Machine-learning estimates, not calculations

Crystal; Space group; System; Method; Remark; Result
C; Fd-3m; vacancy of C next to interstitial Li; ML-estimated HSE06; shallow levels aren't counted; (−/0) defect level above the top of the valence band 2.59 eV
rutile GeO2; -; K–N defect pair (K_i–N_O); ML-HSE06; shallow levels aren't counted; (0/+) defect level above the top of the valence band 1.66 eV
cubic O3Y2; -; N–Ag defect pair (N_O–Ag_Y); estimated HSE06; shallow levels aren't counted; (2−/0) defect level above the top of the valence band 2.68 eV
4H-CSi; P63mc, No. 186; Sr–Cl defect pair (Sr_Si–Cl_C); ML-estimated HSE06; shallow levels aren't counted; (−/0) defect level above the top of the valence band 2.83 eV
HfZrO4; Pc; Li on Hf's site next to Zn on Hf's site, an ordered alloy; ML-HSE06; shallow levels aren't counted; (5−/3−) defect level above the top of the valence band 2.15 eV
2H-Se2W; -; Na–Ca defect pair (Na_i–Ca_W); ML-predicted HSE06; shallow levels aren't counted; (0/+) defect level above the top of the valence band 0.08 eV
bixbyite In2O3; -; Te–Cl defect pair (Te_O–Cl_O); ML-predicted HSE06; shallow levels aren't counted; (+/3+) defect level above the top of the valence band 1.08 eV
beta-N4Si3; -; O–vacancy defect pair (O_i–V_N); surrogate HSE06; shallow levels aren't counted; (3−/−) defect level above the top of the valence band 4.81 eV